All values below are estimates from a machine-learned model of what the named method would give, not calculations or measurements. Some random noise has been added.

For the La_Si substitutional defect directly beside Ta occupying one Si site in Si, the ML-HSE06 neutral binding energy (referenced to the two isolated neutral defects, positive if pairing is favoured) is about 3.7 eV.
Density functional theory with ML-HSE06 puts the defect-defect binding energy for the 1NN complex of a single H interstitial with the Pt_i defect in germanium (remark: all defects neutral) at about 1.4 eV.
Entry for the Ru_i defect at the interface of Ge(111) with an overlayer of Ni3Ge (Cu3Au type) (remark: an idealized interface): ML-r2SCAN segregation energy (energy change on moving the dopant from inside the semiconductor to its most stable interface site) = -2.43 eV.
Note on a single Al interstitial in the first coordination shell of the Cl interstitial in rutile GeO2: neutral-state binding energy with ML-HSE06 is 2.4 eV.
The ML-r2SCAN value of the relaxed separation energy per unit area for the Cr(110)/rock salt-type NbN(110) boundary decorated with 0.44 ML of O (remark: not checked against measurements) is 2.1 J/m².
The table lists the ML-r2SCAN interfacial dopant segregation energy for P substituting for Si placed at the Gd-on-SiGe(110) interface (remark: an idealized interface) as -1.1 eV.
Going by ML-HSE06, the pair binding energy for SiGe (F-43m) containing Ru occupying one Ge site and an extra W atom between lattice sites as nearest neighbours (remark: all defects neutral) should be 1.8 eV.
Q: What is the ML-r2SCAN+rVV10 impurity-modified work of separation for Bi(0001) bonded to ZrO2(001) (baddeleyite structure) with S at a dose of 3.7e14 cm^-2 in between (remark: this method failed a lab check: a work of adhesion's change between two substrates)? A: 0.30 J/m².
In the case of the Ni2B/Ge(001) heterointerface hosting interstitial Li (remark: an idealized interface), the bulk-to-interface transfer energy (dopant energy at the best interface site minus that in the semiconductor) from ML-r2SCAN is -1.00 eV.
Here the pair binding strength (energy by which the neutral pair lies below its separate neutral constituents) for interstitial Na and a single Cl atom replacing Si on neighbouring sites in silicon is given by ML-HSE06 as 1.4 eV.
Next is the Re_Ge substitutional defect adjacent to Sb occupying one Si site in SiGe, ordered as zinc blende (the real alloy is random), where ML-HSE06 puts the binding energy (neutral pair relative to its separate neutral parts, positive if bound) at 1.3 eV.
